{"compound": "ZrMo3C", "space_group": "P4/nmm, No. 129", "system": "(001) surface", "method": "ML-r²SCAN", "surface energy [J/m²]": 2.02}